ScZr2Mg4Ge4 (space group Immm) was studied in ML-DFT-r2SCAN, where its absorption of a small sphere in water (400 to 700 nm) equals 12 μm²/μm³.